Neural-network predictions for materials that may not exist (not simulated directly):

Y2HfCo2CuO9 [Pnnm] by ML-r2SCAN+U → electron effective mass 2.9 m₀